ML estimates (not simulated directly).

With ML-r2SCAN with hybrid band edges, we obtain for a-Hf0.9Ac0.1O1.95 on gallium nitride (remark: a learned potential made the glass; this method failed a lab check) a conduction-band offset ΔEc (barrier for electrons) of 1.87 eV.